{"compound": "titanium palladium arsenide (Ti6PdAs2)", "space_group": "P-62m, no. 189", "method": "ML-r2SCAN meta-GGA", "E_coh per atom [eV/atom]": 4.94}
{"compound": "F2 Ge1 O1", "space_group": "Pnna, no. 52", "method": "ML-r2SCAN+rVV10", "E_coh per atom [eV/atom]": 4.42}
{"compound": "barium titanium nitride (BaTi3N4)", "space_group": "I4/mmm, no. 139", "method": "ML-r2SCAN meta-GGA", "E_coh per atom [eV/atom]": 5.89}
{"compound": "Y2Cu3Zn intermetallic", "space_group": "P63/mmc, no. 194", "method": "ML-r2SCAN meta-GGA", "E_coh per atom [eV/atom]": 3.82}
{"compound": "rubidium uranium plutonium selenide (Rb3UPu2Se6)", "space_group": "C2/m, no. 12", "method": "ML-r2SCAN+rVV10", "E_coh per atom [eV/atom]": 4.44}
{"compound": "CoNiZn2 intermetallic", "space_group": "P4/nmm, no. 129", "method": "ML-r2SCAN meta-GGA", "E_coh per atom [eV/atom]": 3.18}
{"compound": "gold silver arsenide (Au2AgAs)", "space_group": "Pmmm, no. 47", "method": "ML-r2SCAN meta-GGA", "E_coh per atom [eV/atom]": 3.10}
{"compound": "Cl2 N2 Sr1", "space_group": "C2/m, no. 12", "method": "ML-r2SCAN+rVV10", "E_coh per atom [eV/atom]": 4.54}
{"compound": "NbY5", "space_group": "C2/m", "method": "ML-r2SCAN meta-GGA", "E_coh per atom [eV/atom]": 4.39}
{"compound": "Fe4Ir4La5 intermetallic", "space_group": "I4/m, no. 87", "method": "ML-r2SCAN meta-GGA", "E_coh per atom [eV/atom]": 5.60}
{"compound": "Cu2C3Se2", "space_group": "P321", "method": "ML-r2SCAN meta-GGA", "E_coh per atom [eV/atom]": 5.11}
{"compound": "K3TaTi2BiSb2", "space_group": "P4/nmm", "method": "ML-r2SCAN meta-GGA", "E_coh per atom [eV/atom]": 3.44}
{"compound": "bismuth scandium selenide (BiScSe3)", "space_group": "Cmcm, no. 63", "method": "ML-r2SCAN meta-GGA", "E_coh per atom [eV/atom]": 3.91}
{"compound": "BeZn2SiSbPSe2", "space_group": "Pmm2", "method": "ML-r2SCAN meta-GGA", "E_coh per atom [eV/atom]": 3.28}
{"compound": "PmCuGa", "space_group": "Pnma", "method": "ML-r2SCAN meta-GGA", "E_coh per atom [eV/atom]": 4.14}
{"compound": "Cu2Ir3Pt3 intermetallic", "space_group": "Pmmm, no. 47", "method": "ML-r2SCAN meta-GGA", "E_coh per atom [eV/atom]": 5.84}
{"compound": "Ag2Ge2S5", "space_group": "C2/c", "method": "ML-r2SCAN+rVV10", "E_coh per atom [eV/atom]": 3.61}
{"compound": "Pd2AuSn", "space_group": "Fm-3m", "method": "ML-r2SCAN meta-GGA", "E_coh per atom [eV/atom]": 4.10}
{"compound": "F1 Mg1 Sn4 Te7", "space_group": "R-3c, no. 167", "method": "ML-r2SCAN+rVV10", "E_coh per atom [eV/atom]": 3.19}
{"compound": "calcium magnesium chromium nitride (CaMg2CrN4)", "space_group": "Pmn21, no. 31", "method": "ML-r2SCAN meta-GGA", "E_coh per atom [eV/atom]": 4.49}
{"compound": "Ca2CuGa4 intermetallic", "space_group": "P4/mmm, no. 123", "method": "ML-r2SCAN meta-GGA", "E_coh per atom [eV/atom]": 3.16}
{"compound": "F3 Nb1 O1", "space_group": "P-421m, no. 113", "method": "ML-r2SCAN+rVV10", "E_coh per atom [eV/atom]": 5.77}
{"compound": "potassium sodium magnesium chloride (K3Na3MgCl8)", "space_group": "R-3m, no. 166", "method": "ML-r2SCAN+rVV10", "E_coh per atom [eV/atom]": 3.42}
{"compound": "silver hafnium sulfide (AgHf3S6)", "space_group": "P-31m, no. 162", "method": "ML-r2SCAN+rVV10", "E_coh per atom [eV/atom]": 5.74}